At the ML-r2SCAN level, Nb2ScK3O8 [No. 164] shows a Debye temperature of 390 K.
At the ML-r2SCAN level, Y2Zn7Cu3SiRh2 [No. 11] shows an absorption of a small sphere in water (400 to 700 nm) of 19.1 μm²/μm³.
At the ML-r2SCAN level, Au3Sb [No. 148] shows an absorption of a small sphere in water (700 to 1350 nm) of 2.96 μm²/μm³.
At the ML-r2SCAN level, Sr2GaNi6As3W2 [P-4m2] shows a density of 8.51 g/cm³.